Estimated by a model fitted to DFT

| crystal | system | functional | remark | result |
|---|---|---|---|---|
| theta-Al2O3 | P substituting for O and substitutional W on the Al site on neighbouring sites | ML-predicted HSE06 | shallow levels aren't counted | ε(+2/+1) referenced to the valence band edge 2.79 eV |
| beta-silicon nitride | defect pair of the Mn interstitial and the vanadium interstitial | ML-predicted HSE06 | shallow levels aren't counted | transition level above valence band (0/-1) 4.74 eV |
| wurtzite GaN | complex of Mg occupying one Ga site and Y substituting for Ga at nearest-neighbour separation | ML-estimated HSE06 | shallow levels aren't counted | transition level above valence band (0/-1) 0.21 eV |